Crystal	Symmetry	Theory	Remark	Estimated band gap [eV]
Ga6VO12	R-3, no. 148	ML-HSE06 hybrid DFT	-	0.11
SrSi2S5	I222, no. 23	ML-HSE06 hybrid DFT	-	3.73
TlCa2Cl5	Cmcm, no. 63	ML-HSE06 hybrid DFT	-	5.42
Ho4O3	I-43d, no. 220	ML-HSE06 hybrid DFT	4f levels left out	0.00
Mn3Tl3Co2Ag9Br32	P-1, no. 2	ML-HSE06 hybrid DFT	-	0.00
Ni2(NH2)F3	P2_1, no. 4	ML-HSE06 hybrid DFT	-	4.25
ordered CuTe0.25S0.75	Pmn2_1, no. 31	ML-HSE06 hybrid DFT	-	0.00
K2VAsO6	I-4m2, no. 119	ML-GW (G0W0 from r2SCAN)	-	6.33